Estimated by a model fitted to DFT

estimated HSE06 run on monoclinic ZrO2 in P21/c, Hf_Zr-Cl_i pair finished: pair binding energy (Hf_Zr(0) + Cl_i(0) → Hf_Zr–Cl_i(0)) = 0.03 eV
ML-predicted HSE06 run on HfO2 in Pca21, Se_O substitutional defect paired with substitutional Be on the Hf site at nearest-neighbour distance finished: pair binding energy (Be_Hf(0) + Se_O(+4) → Be_Hf–Se_O(+4)) = 5.11 eV
ML-HSE06 run on β-Ga2O3, interstitial F atom and O at an interstitial site on neighbouring sites finished: complex binding energy for total charge -3 = 0.05 eV
ML-estimated HSE06 run on wurtzite GaN, N_Ga substitutional defect with an extra H atom between lattice sites as its nearest neighbour finished: binding energy of the complex formed via N_Ga(0) + H_i(-1) → N_Ga–H_i(-1) = 3.07 eV